{"formula": "SiF4", "sg": "I4/mmm", "case": "(001) surface, from the bulk band edges", "xc": "ML-r²SCAN+rVV10", "valence band maximum below the vacuum level [eV]": 10.7}
{"formula": "rhombohedral Mg2ScTaO6(2-1-13) surface", "sg": "R3, #146", "case": "from the bulk band edges", "xc": "ML-r²SCAN", "valence band maximum below the vacuum level [eV]": 7.5}
{"formula": "tetragonal La2Zn6As3N3(112) surface", "sg": "I41/amd, #141", "case": "from the bulk band edges", "xc": "ML-r²SCAN+rVV10", "valence band maximum below the vacuum level [eV]": 3.9}
{"formula": "tetragonal ordered ZnTe0.5S0.5(101) surface", "sg": "I-42d, #122", "case": "from the bulk band edges", "xc": "ML-HSE06", "valence band maximum below the vacuum level [eV]": 6.1}
{"formula": "orthorhombic MnGeF4(210) surface", "sg": "Pmn21, #31", "case": "from the bulk band edges", "xc": "ML-r²SCAN+U", "valence band maximum below the vacuum level [eV]": 6.8}
{"formula": "orthorhombic cesium tetraiodozincate (Cs2ZnI4)", "sg": "Pnma, #62", "case": "(001)-oriented surface, from the bulk band edges", "xc": "ML-HSE06", "valence band maximum below the vacuum level [eV]": 6.1}
{"formula": "trigonal Rb2Sn(PO4)2(10-10) surface", "sg": "P-3, #147", "case": "from the bulk band edges", "xc": "ML-r²SCAN", "valence band maximum below the vacuum level [eV]": 7.2}
{"formula": "monoclinic Ca2Sb2Se5(001) surface", "sg": "P21/c, #14", "case": "from the bulk band edges", "xc": "ML-r²SCAN+rVV10", "valence band maximum below the vacuum level [eV]": 5.3}
{"formula": "cubic In3LuN4(210) surface", "sg": "P-43m, #215", "case": "from the bulk band edges", "xc": "ML-HSE06", "valence band maximum below the vacuum level [eV]": 5.2}
{"formula": "monoclinic La2CoHfO6(100) surface", "sg": "P21/c, #14", "case": "from the bulk band edges", "xc": "ML-HSE06", "valence band maximum below the vacuum level [eV]": 5.7}
{"formula": "hexagonal Mg3ReH7(10-10) surface", "sg": "P63/mmc, #194", "case": "from the bulk band edges", "xc": "ML-HSE06", "valence band maximum below the vacuum level [eV]": 4.7}
{"formula": "high-barium disilicate(001) surface", "case": "from the bulk band edges", "xc": "ML-r²SCAN", "valence band maximum below the vacuum level [eV]": 5.2}
{"formula": "orthorhombic C4H4N6S4Zn(012) surface", "sg": "P212121, #19", "case": "from the bulk band edges", "xc": "ML-r²SCAN", "valence band maximum below the vacuum level [eV]": 6.4}
{"formula": "tetragonal BeGaAlTe4(100) surface", "sg": "I-4, #82", "case": "from the bulk band edges", "xc": "ML-r²SCAN+rVV10", "valence band maximum below the vacuum level [eV]": 5.6}
{"formula": "orthorhombic NdSnO3(100) surface", "sg": "Pnma, #62", "case": "from the bulk band edges", "xc": "ML-r²SCAN+U", "remark": "4f levels left out", "valence band maximum below the vacuum level [eV]": 4.7}
{"formula": "ZnGeTeO6", "sg": "P321", "case": "(10-10) surface, from the bulk band edges", "xc": "ML-r²SCAN", "valence band maximum below the vacuum level [eV]": 8.9}
{"formula": "As2S3", "sg": "R-3m", "case": "(0001) surface, from the bulk band edges", "xc": "ML-HSE06", "valence band maximum below the vacuum level [eV]": 5.9}
{"formula": "monoclinic magnesium thiochromite (MgCr2S4)", "sg": "C2/m, #12", "case": "(001)-oriented surface, from the bulk band edges", "xc": "ML-r²SCAN+rVV10", "valence band maximum below the vacuum level [eV]": 5.9}
{"formula": "monoclinic C6H14O6(110) surface", "sg": "P21, #4", "case": "from the bulk band edges", "xc": "ML-HSE06", "valence band maximum below the vacuum level [eV]": 7.4}
{"formula": "orthorhombic CaMn2O4(010) surface", "sg": "Pmna, #53", "case": "from the bulk band edges", "xc": "ML-r²SCAN", "valence band maximum below the vacuum level [eV]": 5.8}
{"formula": "KHF2", "sg": "R-3m", "case": "(11-20) surface, from the bulk band edges", "xc": "ML-r²SCAN", "valence band maximum below the vacuum level [eV]": 8.2}
{"formula": "rhombohedral Cd6ScGa(BS3)6(11-20) surface", "sg": "R-3, #148", "case": "from the bulk band edges", "xc": "ML-r²SCAN", "valence band maximum below the vacuum level [eV]": 6.5}
{"formula": "monoclinic Tm3O4F(010) surface", "sg": "C2/m, #12", "case": "from the bulk band edges", "xc": "ML-HSE06", "remark": "4f levels left out", "valence band maximum below the vacuum level [eV]": 6.5}